# Surrogate-model predictions for materials that may not exist

Task: estimate the ML-r2SCAN+rVV10 with HSE06 band edges result for a Ni₃Se₂(101̄1) contact to CaS(100) (remark: this method failed a lab check).
Answer: electron barrier height 1.71 eV

Q: What does ML-r2SCAN+rVV10 with HSE06 band edges give for a Ti₃InN(100) contact to monoclinic HfZrO₄(001) [ferroelectric hafnia (100)] (remark: this method failed a lab check)?
A: The electron barrier height is 1.34 eV.

Q: What does ML-r2SCAN+rVV10 with HSE06 band edges give for a CoPt(001) contact to AlSb(100) (remark: this method failed a lab check)?
A: The electron barrier height is 1.17 eV.

Task: estimate the ML-r2SCAN+rVV10 with HSE06 band edges result for a Mo₂N(001) contact to Cu₃TaSe₄(100) (remark: this method failed a lab check).
Answer: electron barrier height 0.80 eV

Q: What does ML-r2SCAN+rVV10 with HSE06 band edges give for a Ti₃Al(101̄0) contact to AlGaN₂(010) [wurtzite (10-10)] (remark: this method failed a lab check)?
A: The electron barrier height is 1.70 eV.

Q: What does ML-r2SCAN+rVV10 with HSE06 band edges give for a Ni₂In₃(0001) contact to tetragonal GeO₂(100) (remark: this method failed a lab check)?
A: The electron barrier height is -0.14 eV.

Q: What does ML-r2SCAN+rVV10 with HSE06 band edges give for a Pt(111) contact to BaMg₂P₂(101̄1), coincidence cell 4 (remark: this method failed a lab check)?
A: The electron barrier height is 0.49 eV.

Task: estimate the ML-r2SCAN+rVV10 with HSE06 band edges result for a Cu(110) contact to GeS(100) (remark: this method failed a lab check).
Answer: electron barrier height 0.71 eV

Q: What does ML-r2SCAN+rVV10 with HSE06 band edges give for a TaS₂(0001) contact to SrSnO₃(001) (remark: this method failed a lab check)?
A: The electron barrier height is 1.61 eV.

Task: estimate the ML-r2SCAN+rVV10 with HSE06 band edges result for a LiZn(111) contact to NdRhO₃(001) (remark: this method failed a lab check; 4f levels left out).
Answer: electron barrier height 1.04 eV

Task: estimate the ML-r2SCAN+rVV10 with HSE06 band edges result for an Ir(111) contact to LiF(100) (remark: this method failed a lab check).
Answer: electron barrier height 5.58 eV

Q: What does ML-r2SCAN+rVV10 with HSE06 band edges give for a NiSb(101̄0) contact to K₂S₃(100) (remark: this method failed a lab check)?
A: The electron barrier height is 1.09 eV.

Task: estimate the ML-r2SCAN+rVV10 with HSE06 band edges result for a TiAlN₂(001) [rock salt (100)] contact to Mg₃Sb₂(0001) (remark: this method failed a lab check).
Answer: electron barrier height -0.27 eV

Q: What does ML-r2SCAN+rVV10 with HSE06 band edges give for a V(110) contact to FeS₂(100) (remark: this method failed a lab check)?
A: The electron barrier height is 0.37 eV.

Task: estimate the ML-r2SCAN+rVV10 with HSE06 band edges result for Pm-3m HoRh(110) on I-4 Cu2ZnGeTe4(001) (remark: this method failed a lab check; 4f levels left out).
Answer: electron barrier height 0.05 eV

Task: estimate the ML-r2SCAN+rVV10 with HSE06 band edges result for a Cu(111) contact to ZnSnO₃(112̄0) (remark: this method failed a lab check).
Answer: electron barrier height 0.22 eV